Output of a DFT surrogate for known or invented materials (not simulated directly)

formula & space group & theory & high-frequency relative permittivity \\
\hline
Cu$_{2}$MgGeTeSe$_{3}$ & #8 & ML-r²SCAN & 10.3 \\